{"formula": "Be6AlSiP9", "sg": "P2_1/c", "xc": "ML-r2SCAN meta-GGA", "ΔE_f [eV/atom]": -0.39}
{"formula": "HfTaV3SiAuN", "sg": "I4/mmm", "xc": "ML-r2SCAN meta-GGA", "ΔE_f [eV/atom]": -0.77}
{"formula": "Si20H31N8O11V3Na2", "sg": "P1", "xc": "ML-r²SCAN+rVV10", "ΔE_f [eV/atom]": -1.01}
{"formula": "ordered Hf0.5Ti0.5Pt3", "sg": "Fm-3m", "xc": "ML-r2SCAN meta-GGA", "ΔE_f [eV/atom]": -1.01}